Machine-learning estimates, not calculations

4H-silicon carbide, Ge-Ag pair (Ge_C–Ag_Si)
functional: ML-estimated DFT-HSE06
association energy for Ag_Si× + Ge_C× -> (Ag_Si–Ge_C)× (positive means attraction): 0.75 eV

m-hafnium oxide, Se-Br pair (Se_O–Br_O)
functional: estimated DFT-HSE06
remark: shallow levels aren't counted
(3+/+) defect level above the top of the valence band: 1.8 eV

wurtzite AlN [P63mc], Y on Al's site next to interstitial Cl
functional: ML-predicted DFT-HSE06
association energy for Y_Al× + Cl_i′ -> (Y_Al–Cl_i)′ (positive means attraction): 0.65 eV

sapphire (alumina), Cl-As pair (Cl_O–As_O)
functional: ML-estimated DFT-HSE06
remark: shallow levels aren't counted
(+/0) defect level above the top of the valence band: 3.29 eV